According to ML-r2SCAN+rVV10, Rb3Ga3Sb2 (space group R-3m) has a vl of 2.84 km/s.
According to ML-r2SCAN+rVV10, Ca3BiP (space group Pnma) has an elastic modulus of 56 GPa.
According to ML-DFT-r2SCAN, AgNb4S8 (space group P6_3/mmc) has a bulk resistivity × electron mean free path of 34.9 ×10⁻¹⁶ Ω m².
According to ML-r2SCAN+rVV10, CaSrOTe (space group P4/nmm) has an elastic constant C13 of 25 GPa.
At the ML-DFT-r2SCAN level, PtCd3 (space group C2/m) shows an imaginary permittivity ε″ at 633 nm of 16.6.
At the ML-DFT-r2SCAN level, Ca2TaN3 (space group C2/c) shows a zero-point energy of 64.2 meV/atom.
At the ML-DFT-r2SCAN level, In2Hg6Mo3Pt9 (space group P-62m) shows a reflectivity at the bottom of the spectral dip of 52.2 %.
At the ML-r2SCAN+rVV10 shifted to the HSE06 gap level, K3Np3HfS8 (space group R-3m) shows a predicted energy difference ΔE (absorption onset minus band gap) of 0.089 eV.